1. amorphous Y37Al34Hf29 oxynitride with 20% N: ML-r²SCAN (remark: a learned potential made the glass) static dielectric constant ε0 16.7